Values estimated by a neural network for real and hypothetical materials (not calculations):

formula, symmetry, functional, average electron effective mass [m0]
HfCs₂O₃, #62, ML-r²SCAN+rVV10, 0.48
Li₂CaSe₂, #164, ML-DFT (r2SCAN), 0.53
PtMnHfO₄, #74, ML-r²SCAN+U, 0.64
CuZn₃Sb₂O₉, #12, ML-DFT (r2SCAN), 0.44
Ga₂Zn₅Te₂Se₆, #109, ML-DFT (r2SCAN), 0.181
Co₃WP₆O₂₄, #1, ML-r²SCAN+U, 11.8
ZrAgLiTe₃, #11, ML-r²SCAN+rVV10, 0.64
Zn₁₅H₁₈FeLiP, #2, ML-r²SCAN+rVV10, 0.74
Y2GeO5, C2/m, ML-DFT (r2SCAN), 0.52
Na₈Sb₂S, #12, ML-DFT (r2SCAN), 0.149
ZrLiK₄Cl₈, #65, ML-r²SCAN+U, 7.7
P₁₃H₂₀O₃, #2, ML-r²SCAN+rVV10, 3.8
calcium titanium trioxide (CaTiO₃), #2, ML-DFT (r2SCAN), 7.9
C₈HN₄S₂Cs, #14, ML-r²SCAN+rVV10, 5.4
NbRuLi₂O₆, #7, ML-DFT (r2SCAN), 1.58
C₆H₂₄Hf₄O₈, #2, ML-r²SCAN+rVV10, 4.2